ML-DFT (r2SCAN) predicts that BaCa₃In₇Ga₅Ag (Pmm2) has a density of states at the Fermi energy of 0.32 per eV per atom.